Machine-learning estimates for real and hypothetical materials (not calculations).

Calculations on a-Al₂O₃-SiO₂-P₂O₅ (36.1 mol% Al₂O₃ and 14.3 mol% P₂O₅, balance SiO₂) with ML-r2SCAN+rVV10 (remark: a learned potential made the glass) yield a formation energy of -2.94 eV/atom.

With ML-r2SCAN+rVV10 with HSE06 band edges, we obtain for the GaS(0001) (P6₃/mmc)/Tl₂PtCl₆(111) (Fm3̄m) heterojunction a valence offset (film less substrate) of 1.34 eV.

With ML-r2SCAN+rVV10, we obtain for P63/mmc C(0001) on Fm-3m Rb2S(110), fit 3 (remark: this method failed a lab check) a work of separation of 0.25 J/m².

Calculations on Ta8C6N3 in P-31m with ML-r²SCAN (remark: without LO-TO splitting) yield a top optical phonon of 730 cm⁻¹.

Calculations on a film of a-In₀.₇Ca₀.₃O₁.₃₅ on Si with ML-r2SCAN with hybrid band edges (remark: a learned potential made the glass; this method failed a lab check) yield an electron barrier of -0.96 eV.

With ML-DD-RSH-CAM with spin-orbit coupling, we obtain for LiSr4Al3N6 in Im-3m a predicted band gap of 3.30 eV.

With ML-r2SCAN with hybrid band edges, we obtain for a film of a-B₀.₆Lu₀.₄O₁.₅ on 4H-SiC (remark: a learned potential made the glass; this method failed a lab check) an electron barrier of 1.70 eV.

With ML-r²SCAN, we obtain for K₇O in P6̄m2, No. 187 a bulk modulus of 8.0 GPa.

Calculations on SrB₂ in I4₁/amd, No. 141 with ML-r²SCAN yield a resistivity at 300 K of 37.1 μΩ cm.

With ML-r2SCAN+rVV10, we obtain for a (110)-oriented BaLaInTe₃ surface in P1̄, No. 2 a surface energy of 0.39 J/m².

With an ML model of a dielectric-dependent hybrid+SOC, we obtain for β-Al₀.₇₅In₀.₅Ga₀.₇₅O₃/β-Ga₁.₅In₀.₅O₃ on a (001) β-Ga₂O₃ substrate (remark: this method failed a lab check) a hole barrier from the first layer into the second of -0.04 eV.

With ML-r2SCAN with HSE06's shift, we obtain for a-Se₄₅Te₃₁Ge₂₄ (remark: a learned potential made the glass; this method failed a lab check) a predicted Tauc gap of 1.10 eV.

With ML-r2SCAN with HSE06 band edges, we obtain for the NbGa₃/Si(001) contact, with interfacial P (remark: this method failed a lab check) an electron barrier of 0.34 eV.

Calculations on Na₂Pb₃HfS₆ in C2/m, No. 12 with ML-r²SCAN yield a static permittivity of 56.0.

Calculations on Pb₂UTeO₈ in P2₁/c, No. 14 (evaluated at temperature T = 300 K) with ML-r²SCAN yield an isotopically pure lattice thermal conductivity of 2.26 W/(m K).

Calculations on amorphous Hf72Si23Ni5 oxynitride with 16% N with ML-r2SCAN+rVV10 (remark: a learned potential made the glass) yield a density of 7.94 g/cm³.

With ML-r2SCAN+rVV10 with HSE06 band edges, we obtain for the C(0001) (P6₃/mmc)/Ge₄As₂Te₇(0001) (R3̄m) contact (remark: this method failed a lab check) an electron barrier of 0.17 eV.

Calculations on W₄MoSi in P4/nmm, No. 129 with ML-r2SCAN+rVV10, from the Fermi surface yield a mean plasma frequency of 4.78 eV.

With ML-r²SCAN, we obtain for a neutral vacancy on the oxygen sublattice in Ba₆Sb₃O in Cmc2₁, No. 36 (under oxygen-rich conditions) a defect formation energy of 5.65 eV.

Calculations on the Ge(110) (Fd3̄m)/Cu₂HgSiTe₄(110) (I4̄2m) heterojunction, coincidence cell 3 with ML-r2SCAN+rVV10 with HSE06 band edges yield a valence offset (film less substrate) of 0.41 eV.

With ML-r²SCAN, we obtain for La₈RuRh₃ in C222, No. 21 a shear modulus of 11.6 GPa.

With ML-r2SCAN+rVV10, we obtain for La₃AuN in Ima2, No. 46 a plasma frequency of 2.32 eV.

Calculations on a (001)-oriented CaN₂ surface in C2/c, No. 15 with ML-r²SCAN yield a work function of 2.90 eV.

Calculations on amorphous Si84Al16 oxynitride with 7% N with ML-r2SCAN+rVV10 (remark: a learned potential made the glass) yield a Young's modulus of 83 GPa.